Surrogate-model predictions

Im-3m Ta(111) on Pnma YCuS2(001) by ML-estimated r²SCAN+rVV10 (remark: this method failed a lab check: work of separation) => W_sep 1.9 J m⁻²
Li(110) on OsB2(210) (ruthenium diboride structure) by ML-estimated r²SCAN+rVV10 (remark: this method has passed no lab check, and failed one on pairs that react) => W_sep 2.7 J m⁻²
P63/mmc Zr2InN(10-10) on Pm-3m Ni3Si(100) by ML-estimated r²SCAN+rVV10 => W_sep 2.7 J m⁻²
ThSe(100) [Fm-3m] on top of Cu2S(101) [P4_32_12] by ML-estimated r²SCAN+rVV10 (remark: this method failed a lab check: work of separation) => W_sep 1 J m⁻²